Crystal, Functional, Remark, Formation energy [eV/atom]
amorphous Ge82Al18 oxide, ML-r2SCAN, a learned potential made the glass, -2.26
amorphous Se₀.₅₃Sb₀.₂₁S₀.₁₅Si₀.₁₁, ML-r²SCAN+D3, a learned potential made the glass, -0.26
amorphous silicon tantalum strontium oxynitride (Si₀.₅Ta₀.₃₂Sr₀.₁₈O₁.₁₆₁N₀.₅₄₆), ML-r2SCAN, a learned potential made the glass, -2.35
amorphous silicon magnesium titanium oxynitride (Si₀.₅₉Mg₀.₂₂Ti₀.₁₉O₁.₄₅₄N₀.₂₁₇), ML-r2SCAN, a learned potential made the glass, -2.69
amorphous Ga51Ta26Al23 oxide, ML-r2SCAN, a learned potential made the glass, -2.67
amorphous As19Au10S15Te56, ML-r²SCAN+D3, a learned potential made the glass, -0.01
amorphous germanium yttrium oxynitride (Ge₀.₇₂Y₀.₂₈O₁.₁₉₆N₀.₄₄₂), ML-r2SCAN, a learned potential made the glass, -2.07
amorphous Te₀.₅₄Ge₀.₂₅S₀.₂₁, ML-r²SCAN+D3, a learned potential made the glass, -0.04
amorphous Si75Ta25 oxynitride with 40% N, ML-r2SCAN, a learned potential made the glass, -2.06
amorphous S₀.₇Ge₀.₁₆Se₀.₁₄, ML-r²SCAN+D3, a learned potential made the glass, -0.09
amorphous S₀.₆₇Sb₀.₁₇Se₀.₁₆, ML-r²SCAN+D3, a learned potential made the glass, 0.00
amorphous Se₀.₄₇Si₀.₃As₀.₁₄S₀.₀₉, ML-r²SCAN+D3, a learned potential made the glass, -0.30
amorphous S₀.₅₅Sb₀.₂₅Si₀.₂, ML-r²SCAN+D3, a learned potential made the glass, -0.42
amorphous Si₀.₉₆Al₀.₀₄Ox, ML-r2SCAN, a learned potential made the glass, -2.92
amorphous Si72Sc20La8 oxynitride with 23% N, ML-r2SCAN, a learned potential made the glass, -2.64
amorphous Al₀.₃₈Mg₀.₂₅Ta₀.₂Si₀.₁₇Ox, ML-r2SCAN, a learned potential made the glass, -3.01
amorphous yttrium germanium oxynitride (Y₀.₆₇Ge₀.₃₃O₀.₈₈₅N₀.₅₂), ML-r2SCAN, a learned potential made the glass, -2.44
amorphous Ge₀.₅₉Si₀.₁₉Te₀.₁₄Se₀.₀₈, ML-r²SCAN+D3, a learned potential made the glass, -0.03
amorphous silicon scandium oxynitride (Si₀.₇₂Sc₀.₂₈O₀.₉₆₉N₀.₅₉₄), ML-r2SCAN, a learned potential made the glass, -2.34
amorphous Se74Ta16Ti10 oxynitride with 39% N, ML-r2SCAN, a learned potential made the glass, -1.35
amorphous Si₀.₃₉Mg₀.₃₆Al₀.₁₉Ta₀.₀₆Ox, ML-r2SCAN, a learned potential made the glass, -2.97
amorphous Se₀.₄₁As₀.₃₃Sb₀.₂₆, ML-r²SCAN+D3, a learned potential made the glass, -0.04
amorphous Ge₀.₅₈Se₀.₃₂Sb₀.₁, ML-r²SCAN+D3, a learned potential made the glass, -0.04
amorphous silicon magnesium scandium oxynitride (Si₀.₅₈Mg₀.₃Sc₀.₁₂O₀.₈₈₉N₀.₅), ML-r2SCAN, a learned potential made the glass, -2.30